Estimated by a model fitted to DFT

{"formula": "SiC", "sg": "F-43m", "case": "arsenic migration by the vacancy mechanism, 3C, on Si's site, paired with a vacancy of Si, charge +2", "xc": "estimated r2SCAN", "energy barrier for diffusion (excluding formation) [eV]": 6.44}